LaIr2Si2 (I4/mmm), (001) surface by ML-r2SCAN => γ_surf 1.42 J/m^2
Cd4 Cs1 P3(0001) surface (R-3m) by ML-r2SCAN => γ_surf 0.37 J/m^2
K1 Se3(110) surface (C2) by ML-r2SCAN => γ_surf 0.15 J/m^2
PdBi (P63/mmc), (0001) surface by ML-r²SCAN+rVV10 => γ_surf 1.15 J/m^2
Ag1 Sb2 Sc1(100) surface (P4/nmm) by ML-r²SCAN+rVV10 => γ_surf 0.92 J/m^2
B1 Cu6 Ni2(11-20) surface (P-62m) by ML-r2SCAN => γ_surf 1.81 J/m^2
Hf1 Lu1 N3 Zn1(0001) surface (R3m) by ML-r²SCAN+rVV10 => γ_surf 1.76 J/m^2
Be1 Br4 Li2(100) surface (I-42m) by ML-r²SCAN+rVV10 => γ_surf 0.25 J/m^2
NiPtSi4 (P4/mmm), (103) surface by ML-r2SCAN => γ_surf 1.09 J/m^2
B6 Ta1 Zr2(10-12) surface (P6/mmm) by ML-r2SCAN => γ_surf 2.67 J/m^2
ordered BeSe0.25S0.75(100) surface (P-43m) by ML-r²SCAN+rVV10 => γ_surf 1.11 J/m^2
Ir1 O12 Pb6(01-12) surface (R-3) by ML-r2SCAN => γ_surf 0.39 J/m^2
Fr1 K1 Sb3(010) surface (Fmmm) by ML-r2SCAN => γ_surf 0.14 J/m^2
Er3 Fr1 Te1(001) surface (Pnma) by ML-r2SCAN => γ_surf 0.45 J/m^2
GdAu3O6 (P63/mmc), (10-10) surface by ML-r²SCAN+U => γ_surf 0.88 J/m^2
Fe3 Ir2(12-35) surface (R-3m) by ML-r2SCAN => γ_surf 2.45 J/m^2
CoIr3 (C2/m), (001) surface by ML-r2SCAN => γ_surf 2.75 J/m^2
ThSn2N (P4/nmm), (102) surface by ML-r2SCAN => γ_surf 0.71 J/m^2
Al1 Ir3 V2(21-31) surface (R-3m) by ML-r2SCAN => γ_surf 2.44 J/m^2
In3 Mg1 Sr1(001) surface (I-4m2) by ML-r2SCAN => γ_surf 0.77 J/m^2
La3 N1 Se2(010) surface (C2/c) by ML-r2SCAN => γ_surf 0.61 J/m^2
Al1 Si2 Zr2(101) surface (C2/m) by ML-r2SCAN => γ_surf 1.50 J/m^2
B1 Fe1 Ir2(100) surface (Cmcm) by ML-r2SCAN => γ_surf 2.38 J/m^2
La2 Pt3 Si1(01-12) surface (R-3m) by ML-r2SCAN => γ_surf 0.96 J/m^2